| Crystal | Space group | System | Method | Remark | Result |
|---|---|---|---|---|---|
| Ba3Er2O5Cl2 | I4/mmm | - | ML-r²SCAN | - | bulk modulus B 73 GPa |
| Ti6CoPd5 | C2/m | (010) surface | ML-r²SCAN | - | work function φ 4.12 eV |
| Cu<sub>4</sub>Ga<sub>3</sub>Np<sub>3</sub>TeS<sub>10</sub> | Imm2 | - | ML-r²SCAN | - | r2SCAN-calculated ε<sub>inf</sub> 9.0 |
| ErPF<sub>6</sub>(10-11) | R-3m | - | ML-r²SCAN | 4f levels left out | ionization potential (IP) 7.06 eV |
| ZnGeP<sub>2</sub> | I-42d | point defect Co<sub>Zn</sub> | ML-HSE06 | further charges may be stable | (0/-) charge transition level above the VBM 1.22 eV |
| GeAs<sub>4</sub>Se<sub>7</sub> | P-3m1 | - | ML-HSE06 | - | clamped-ion dielectric permittivity ε(∞) 26.4 |
| Co<sub>3</sub>Mn<sub>9</sub>Zr<sub>8</sub>Ge<sub>4</sub>(10-12) | P6<sub>3</sub>/mmc | - | ML-r²SCAN | - | surface energy 1.96 J/m² |
| WO<sub>3</sub>(001) [P4/nmm]/Xe(100) [Fm-3m] stack | - | - | ML-r2SCAN+rVV10 | this method failed a lab check | separation work 0.12 J/m² |
| Ba<sub>2</sub>Sb<sub>2</sub>Te<sub>5</sub> | P2<sub>1</sub>/c | - | ML-r2SCAN+rVV10 | - | ΔE<sub>f</sub> -1.01 eV/atom |
| W<sub>5</sub>Si<sub>3</sub>(110) [I4/mcm]/MoC(10-10) [P-6m2] stack | - | - | ML-r2SCAN+rVV10 | this method failed a lab check | separation work 5.16 J/m² |
| Cu<sub>2</sub>PbS<sub>2</sub> | Pnma | - | ML-r2SCAN+rVV10 | - | effective mass of electrons 0.50 mₑ |
| Cu<sub>2</sub>CsGeAs | Cmcm | - | ML-r²SCAN | - | estimated band-gap energy 0.00 eV |